Estimated by a model fitted to DFT

{"formula": "SiGe", "case": "Br atom at an interstitial site in charge state +3, ordered zinc-blende", "xc": "estimated HSE06", "migration barrier [eV]": 2.07}
{"formula": "monoclinic Ga2O3", "case": "interstitial chromium beside chlorine substituting for oxygen", "xc": "ML-HSE06", "remark": "shallow levels aren't counted", "(+3/+2) level measured from the valence band maximum [eV]": 2.39}
{"formula": "fluorite CaF2", "case": "one P atom in place of a host F atom and Zn on the Ca sublattice side by side", "xc": "ML-HSE06", "remark": "shallow levels aren't counted", "location of ε(+1/0) above the valence band edge [eV]": 4.02}
{"formula": "antiferrodistortive SrTiO3", "case": "single Se atom replacing O directly beside a single Li atom replacing Ti", "xc": "surrogate HSE06", "pair binding energy at total charge +3 [eV]": 2.23}
{"formula": "hexagonal La2O3", "case": "Zr on La's site next to interstitial Li", "xc": "surrogate HSE06", "binding energy (positive if they attract) (Zr_La(-1) + Li_i(+1) → Zr_La–Li_i(0)) [eV]": 0.48}
{"formula": "wurtzite GaN", "sg": "P63mc", "case": "first-neighbour pair formed by substitutional B on the Ga site and the Ta-on-Ga substitution", "xc": "ML-HSE06", "charge-neutral pair binding energy [eV]": 0.34}
{"formula": "monoclinic ZrO2", "sg": "P21/c", "case": "Ge on Zr's site next to W on Zr's site", "xc": "surrogate HSE06", "energy gain upon Ge_Zr(+1) + W_Zr(+2) → Ge_Zr–W_Zr(+3) [eV]": 0.04}
{"formula": "α-Al2O3", "case": "nearest-neighbor pair of a rhenium atom occupying an aluminum site and substitutional iron on the aluminum sublattice", "xc": "ML-predicted HSE06", "binding energy of the +1 complex [eV]": 0.38}